These calculated values have been blurred a little, so none is exact.

What does approximate DFT-r2SCAN give for the migration barrier (in all three dimensions) of diffusion of B-site Zn via B vacancies in zinc-blende BAs (net charge -4) (remark: The guest and the vacancy have formal charges of one sign, so they may repel, and be kept together only by the definition; In r2SCAN a form with the empty site further from the guest, or the host further rearranged, lies up to 0.2 eV below the lowest compact form; The r2SCAN search in 216 sites also met a path whose top is at only about 3.1 eV)? about 3.66 eV.
The entry for P diffusing interstitially in θ-Al2O3 (singly negative) (remark: The lowest form's or the saddle's largest moves, in the smaller cell and then in HSE06, add up to over 0.8 Å, so HSE06's value is less sure) records the approximate DFT-HSE06 migration barrier (along [0 1 0]) as about 0.63 eV.
Our approximate DFT-r2SCAN estimate of the migration barrier (within the (0 0 1) plane) for La diffusing interstitially in ordered zinc-blende In0.5Ga0.5As (triply positive) is 0.37 eV.
For a system consisting of Ge migration by the interstitial mechanism in GaN (P63mc, wurtzite, charge +2), the approximate DFT-r2SCAN migration barrier (within the (0 0 1) plane) is about 0.42 eV.
The value we adopt for the approximate DFT-r2SCAN migration barrier (in all three dimensions) of Br diffusing interstitially in zinc-blende GaSb (singly negative) (remark: In r2SCAN, at the highest saddle, a mostly filled level lies 0.26 eV above the host's conduction edge, so with that method's gap the defect may not hold this charge there) is about 0.76 eV.
Approximate DFT-HSE06 predicts the migration barrier (in all three dimensions) for diffusion of Cd-site Be via Cd vacancies in zinc-blende CdTe (doubly negative) (remark: The lowest form's or the saddle's largest moves, in the smaller cell and then in HSE06, add up to over 0.8 Å, so HSE06's value is less sure) to be about 1.6 eV.
In the case of F diffusing interstitially in zinc-blende GaSb (singly negative), the migration barrier (in all three dimensions) from approximate DFT-HSE06 is 0.94 eV.
The approximate DFT-r2SCAN data give the migration barrier (in all three dimensions) for N migration by the interstitial mechanism in LaAlO3 (R-3c, rhombohedral, charge -1) as about 0.6 eV.
We consider Sb diffusing interstitially in hexagonal BN (singly positive, unpaired electrons: 2), for which the approximate DFT-r2SCAN migration barrier (within the (0 0 1) plane) is 0.50 eV.
The approximate DFT-r2SCAN number for the migration barrier (in all three dimensions) of diffusion of Ni-site Mn via Ni vacancies in fcc Ni is about 0.82 eV.
Next is Zr migration by the interstitial mechanism in ZnO (P63mc, wurtzite, charge +4) (remark: In r2SCAN another form that isn't compact lies up to 0.4 eV below the one that the barrier counts from), where approximate DFT-HSE06 puts the migration barrier (within the (0 0 1) plane) at 1.3 eV.
Method: approximate DFT-r2SCAN; property: migration barrier (in all three dimensions); structure: Ni diffusing interstitially in cuprite Cu2O (net charge 0) (remark: At the highest saddle the closed shell isn't the lowest electronic state); value: 0.24 eV.
We consider S diffusing interstitially in α-quartz SiO2 (doubly negative), for which the approximate DFT-HSE06 migration barrier (along [0 0 1]) is 0.5 eV.
The approximate DFT-r2SCAN migration barrier (in all three dimensions) for C diffusing interstitially in fcc Ni is about 1.94 eV.
